# Approximate values from a learned model for real and hypothetical materials (not simulated directly)

| Compound | Space group | Theory | Remark | Result |
|---|---|---|---|---|
| Cr in Ni at 400 K | - | ML-r²SCAN | - | free energy of grain boundary segregation -0.20 eV |
| ordered Ba0.5Ca0.5SnTeO6 | P-3, no. 147 | ML-r²SCAN | - | total (electronic + ionic) dielectric constant 9.6 |
| Al0.8125Ga0.1875As0.375Sb0.625/Cd0.25Mg0.75S heterojunction on GaAs(110) | - | ML-HSE06+SOC | this method failed a lab check | conduction band offset ΔEc (positive if lower in Al0.8125Ga0.1875As0.375Sb0.625) 0.13 eV |
| Pnma LaInO3(001)/Fm-3m Na2Te(110) heterojunction | - | ML-r²SCAN+rVV10 with HSE06 band edges | - | valence band offset ΔEv (positive if lower in Na2Te) -1.17 eV |
| SmNbO4 | C2/c | ML-HSE06 | - | ε∞ 4.24 |
| Pb(001) on CaTiO3(001) (orthorhombic perovskite structure) | - | ML-r²SCAN+rVV10 with HSE06 band edges | - | electron barrier height 0.31 eV |
| Fm-3m PtSn2(111) deposited on P6_3mc AlN(10-10) | - | ML-r²SCAN+rVV10 with HSE06 band edges | this method failed a lab check | electron barrier height 2.93 eV |
| solid solution of tantalum in rhodium at a temperature of 400 K | - | ML-r²SCAN | - | free energy of grain boundary segregation -0.20 eV |
| B-terminated ReB2(0001) covered by Ir(001) | - | ML-r²SCAN+rVV10 | this method failed a lab check | work of separation 4.39 J m-2 |
| B2CoIn4Mg2O12 | P-1, no. 2 | ML-PBEsol+U | - | ε∞ 4.12 |
| B-terminated ReB2(0001) covered by K(110) | - | ML-r²SCAN+rVV10 | this method failed a lab check | work of separation 1.23 J m-2 |
| Cu2SnTa(110) slab | Fm-3m, no. 225 | ML-r²SCAN | - | work function Φ 4.71 eV |